Neural-network predictions.

When amorphous Hf60Ba35Al5 oxynitride with 50% N is calculated with ML-r2SCAN (remark: a learned potential made the glass), the static dielectric constant is 17.7.

When amorphous Sr42Zn36Ca22 oxide is calculated with ML-r2SCAN (remark: a learned potential made the glass), the static dielectric constant is 13.2.

We ran ML-r2SCAN on amorphous Zr₁₉.₆Ti₆.₁Si₅.₁Al₃O₆₆.₂ (remark: a learned potential made the glass) and found that its static dielectric constant is 18.6.

When amorphous Y₃₁Hf₆Al₄.₃La₁.₇O₃₅.₃N₂₁.₆ is calculated with ML-r2SCAN (remark: a learned potential made the glass), the static dielectric constant is 20.4.